Estimated by a model fitted to DFT

A rhenium–vacancy defect pair (Re(Zr)–V(O)) in monoclinic zirconia [P21/c] was studied in ML-predicted DFT-HSE06 (remark: shallow levels aren't counted), where its (4+/3+) defect level below the bottom of the conduction band equals 2.85 eV. Within ML-predicted DFT-r2SCAN, nitrogen-vacancy-assisted migration of nitrogen-site iodine in GaN (gallium nitride) (q = +3) is found to have a migration barrier of 3.99 eV. Within ML-estimated DFT-HSE06, Cd on Hf's site next to W on Hf's site in monoclinic HfO2 [P21/c] is found to have a binding energy (neutral defects, positive means attraction) of 5.22 eV. Within estimated DFT-HSE06, antimony interstitial migration in corundum alumina (q = +1) is found to have a migration barrier of 2.03 eV. Within ML-DFT-HSE06, an arsenic–germanium defect pair (As(B)–Ge(B)) in cubic boron arsenide is found to have a binding energy (As(B)^{2+} + Ge(B)^{+} -> (As(B)-Ge(B))^{3+}, positive means attraction) of -0.95 eV. Within surrogate DFT-HSE06, Be on Si's site next to Pt on Si's site in 4H-SiC [P63mc] is found to have a binding energy (Be(Si)^{-} + Pt(Si)^{+} -> (Be(Si)-Pt(Si))^{0}, positive means attraction) of 1.09 eV. Within ML-predicted DFT-r2SCAN, scandium interstitial migration in wurtzite beryllium oxide (q = +1) is found to have a migration barrier of 1.18 eV. Within ML-predicted DFT-r2SCAN, Hf migration by the vacancy mechanism in YOF [R-3m] (rhombohedral, on Y's site, paired with a vacancy of Y, charge -2) is found to have a migration barrier of 3.19 eV.